At the ML-r²SCAN+rVV10 level, ZnGa<sub>2</sub>O<sub>4</sub>(100)/GaP(110) (remark: this method failed a lab check) shows an ideal work of separation of 1.76 J m⁻².